Rough figures, taken from calculations and perturbed at random

With approximate hybrid DFT (HSE06), we obtain for a pair made of H in an interstitial position and O-site N (Hᵢ–N_O) in HfO₂ (Pca2₁, no. 29) a binding energy (positive if they attract) (N_O(+1) + H_i(+1) → N_O–H_i(+2)) of 0.49 eV.
Calculations on a pair made of Al-site Ga and Al-site Ga (Ga_Al–Ga_Al) in theta-Al₂O₃ with approximate hybrid DFT (HSE06) (remark: some electrons of Ga_Al–Ga_Al(-2) may be the host's own; the host may rearrange around Ga_Al–Ga_Al(-2)) yield a transition level above valence band (0/-2) of 6.17 eV.
Calculations on a pair made of Hf-site Si and Hf-site La (Si_Hf–La_Hf) in ordered Hf₀.₅Zr₀.₅O₂ (Pc, no. 7) (ordered alloy phase) with approximate hybrid DFT (HSE06) (remark: La_Hf–Si_Hf(-1) can rearrange into a lower defect) yield a binding energy (positive if they attract) (La_Hf(-1) + Si_Hf(0) → La_Hf–Si_Hf(-1)) of 0.48 eV.